According to ML-HSE06 + spin-orbit coupling, In0.0625Al0.9375As/Si0.53125Ge0.46875 on GaAs0.75P0.25(001) (remark: this method failed a lab check) has a barrier height for holes going from In0.0625Al0.9375As to Si0.53125Ge0.46875 of -0.6 eV.
According to ML-r²SCAN, W3Ca on amorphous SiO2 (remark: a learned potential made the glass; this method failed a lab check) has an eWF of 3.1 eV.
At the ML-r²SCAN level, trigonal Pr2Ta2ZnCuO9 (P3m1, trigonal) shows a bulk modulus B of 161 GPa.
At the ML-HSE level, the (0001) trigonal K2TiSi6O15 surface (P-3m1, trigonal) (from the bulk band edges) shows an ionization energy of 6.4 eV.
According to ML-r2SCAN+rVV10, a-(B2O3)0.259(SiO2)0.503(Y2O3)0.102(CaO)0.136 (remark: a learned potential made the glass) has a tensile modulus of 63 GPa.
According to ML-r²SCAN, orthorhombic Mn3H2 (Cmcm, orthorhombic) has a bulk modulus B of 83 GPa.
At the ML-r²SCAN level, the (411) tetragonal BiPO4 surface (I4_1/amd, tetragonal) shows an ionization energy of 7.3 eV.
At the ML-r2SCAN with hybrid band edges level, a film of amorphous Ta0.8Nb0.2O1.52N0.65 on SiGe (remark: a learned potential made the glass; this method failed a lab check) shows a barrier height for electrons going from SiGe to Ta0.8Nb0.2O1.52N0.65 of 0.4 eV.